# Properties predicted by machine learning for materials that may not exist

Within ML-DFT (r2SCAN), orthorhombic DyZnGa in Pnma is found to have a modulus of elasticity of 142 GPa.
cubic Ti$_2$Sn$_2$S$_7$ in Fd$\bar{3}$m was studied in ML-r2SCAN+rVV10, where its D$_{calc}$ equals 3.99 g/cc.